Estimates, from a fitted model

# ML-estimated E_g [electron volts]; ML-estimated melting point [K]
Cs5Ca2Co3I9Br6: 2.76 856
HLaTiO4: 3.89 1466
NaInOs2O6: 0.05 1529
Mn0.36Zn0.64GeN2: 2.76 1584
SrGa4Se7: 2.75 1260
In0.3Al0.7As: 2.02 1487
CrOBr0.125Cl0.875: 2.35 1320
CdAlSbO: 0.96 1309